Estimates from a network trained on simulations for real and hypothetical materials

Cr2Ir2RuPtRh2 [No. 217] / ML-HSE06 / predicted VBM–CBM gap: 0.00 eV
Y3OsC [No. 63], paired C-on-Y and Y-on-C antisites, charge: 0 / ML-r2SCAN / ΔE for site exchange of a nearby atom pair: 6.54 eV
ScPt3(111) [Pm-3m] on a WS2(0001) [P63/mmc] substrate / ML-r2SCAN+rVV10 (remark: this method failed a lab check) / work of separation (WoS): 1.06 J/m2
amorphous Si84Al16 oxynitride with 37% N / ML-HSE06 (remark: a learned potential made the glass) / predicted Eg (with band tails): 4.72 eV
Cs3As2I9 [No. 164], (0001) facet / ML-r2SCAN+rVV10 / surface energy per unit area: 0.16 J/m2
InSe(0001) [P63/mmc] with a CaTe(100) [Fm-3m] overlayer / ML-r2SCAN+rVV10 with HSE06 band edges / valence-band edge of CaTe above that of InSe: 1.00 eV
TeO2 [P63/m], (10-10) surface / ML-r2SCAN+rVV10 / surface energy per unit area: 0.34 J/m2
ThPN3 [No. 62], (1 0 0) facet / ML-r2SCAN / E_vac − E_VBM: 5.08 eV
Sc3V4W3O20 [No. 2] / ML-r2SCAN+U and HSE06 / static k value: 30.9
amorphous Ho0.7Y0.3O0.91N0.39 on 4H-SiC / ML-r2SCAN with hybrid band edges (remark: a learned potential made the glass; this method failed a lab check; 4f levels left out) / conduction band offset (Ho0.7Y0.3O0.91N0.39 relative to 4H-SiC): -0.34 eV
Zr4GeTe4 [No. 12] / ML-r2SCAN+rVV10 / predicted VBM–CBM gap: 0.00 eV
amorphous aluminum sodium oxynitride (Na/(Al+Na) = 0.1, N/(N+O) = 0.62) / ML-r2SCAN+rVV10 (remark: a learned potential made the glass) / elastic modulus: 188 GPa